ML estimates for real and hypothetical materials (not simulated directly).

When the Gd/AlGaN2(000-1) metal-semiconductor junction is calculated with ML-DFT (r2SCAN), the interfacial energy σ is -2.03 J m⁻².

When the Ta3B4/AlGaN2(10-10) metal-semiconductor junction is calculated with ML-DFT (r2SCAN), the interfacial energy σ is 2.17 J m⁻².

We ran ML-DFT (r2SCAN) on Pd5B2 on InAlP2(001) and found that its interfacial energy σ is 0.48 J m⁻².

We ran ML-DFT (r2SCAN) on the TiSb/Si(100) metal-semiconductor junction and found that its interfacial energy σ is 0.80 J m⁻².

When the PtZn/c-BN(110) metal-semiconductor junction is calculated with ML-DFT (r2SCAN), the interfacial energy σ is 3.94 J m⁻².

We ran ML-DFT (r2SCAN) on the PtSn4/GaAs(110) metal-semiconductor junction and found that its interfacial energy σ is 0.70 J m⁻².

We ran ML-DFT (r2SCAN) on the YIn3/ZnS(001) metal-semiconductor junction and found that its interfacial energy σ is -0.42 J m⁻².

When the ZrCu5/Si(110) metal-semiconductor junction, with interfacial C is calculated with ML-DFT (r2SCAN), the interfacial energy σ is 0.61 J m⁻².

We ran ML-DFT (r2SCAN) on the NiZn/SiGe(100) metal-semiconductor junction and found that its interfacial energy σ is 0.52 J m⁻².

We ran ML-DFT (r2SCAN) on the OsO2/c-BN(001) metal-semiconductor junction and found that its interfacial energy σ is -1.36 J m⁻².

When CaSn3 on In2AsP(001) is calculated with ML-DFT (r2SCAN), the interfacial energy σ is -0.14 J m⁻².

When ZrPt3 on InP(110) is calculated with ML-DFT (r2SCAN), the interfacial energy σ is 0.81 J m⁻².

When the NiAl/ZnO(000-1) metal-semiconductor junction is calculated with ML-DFT (r2SCAN), the interfacial energy σ is -1.85 J m⁻².

When the NiBi2/BP(110) metal-semiconductor junction is calculated with ML-DFT (r2SCAN), the interfacial energy σ is 1.40 J m⁻².

We ran ML-DFT (r2SCAN) on the LaPt2/Ga2AsSb(001) metal-semiconductor junction and found that its interfacial energy σ is 0.08 J m⁻².

We ran ML-DFT (r2SCAN) on CuTe on β-Ga2O3(-201) and found that its interfacial energy σ is 1.24 J m⁻².

We ran ML-DFT (r2SCAN) on the MgGa2/SiGe(110) metal-semiconductor junction and found that its interfacial energy σ is 0.69 J m⁻².

When the YIr/InAs(110) metal-semiconductor junction is calculated with ML-DFT (r2SCAN), the interfacial energy σ is -0.33 J m⁻².

When ScB2 on CdSe(0001) is calculated with ML-DFT (r2SCAN), the interfacial energy σ is -0.05 J m⁻².

When the Ta2Se/InGaP2(001) metal-semiconductor junction is calculated with ML-DFT (r2SCAN), the interfacial energy σ is 0.12 J m⁻².

When the TaB2/Si(111) metal-semiconductor junction is calculated with ML-DFT (r2SCAN), the interfacial energy σ is 1.28 J m⁻².

We ran ML-DFT (r2SCAN) on the FePt/Si(100) metal-semiconductor junction, with interfacial Y and found that its interfacial energy σ is -0.27 J m⁻².

We ran ML-DFT (r2SCAN) on the PdCoO2/diamond(100) metal-semiconductor junction and found that its interfacial energy σ is 2.42 J m⁻².

When the CuS2/ZnO(10-10) metal-semiconductor junction is calculated with ML-DFT (r2SCAN), the interfacial energy σ is 0.81 J m⁻².

When the PdGa/c-BN(001) metal-semiconductor junction is calculated with ML-DFT (r2SCAN), the interfacial energy σ is 4.83 J m⁻².

When WB2 on AlP(110) is calculated with ML-DFT (r2SCAN), the interfacial energy σ is 1.79 J m⁻².

We ran ML-DFT (r2SCAN) on Y3Ge5 on ZnO(10-10) and found that its interfacial energy σ is -2.72 J m⁻².

We ran ML-DFT (r2SCAN) on the Ru2B3/O-terminated diamond(100) metal-semiconductor junction and found that its interfacial energy σ is -1.78 J m⁻².

When NiSb on InAs(001) is calculated with ML-DFT (r2SCAN), the interfacial energy σ is 0.83 J m⁻².

When Yb on GaAs(110) is calculated with ML-DFT (r2SCAN), the interfacial energy σ is -2.62 J m⁻².

We ran ML-DFT (r2SCAN) on Nb3In on GaN(0001) and found that its interfacial energy σ is 0.35 J m⁻².

We ran ML-DFT (r2SCAN) on the MoSi2/Ge(110) metal-semiconductor junction and found that its interfacial energy σ is 1.76 J m⁻².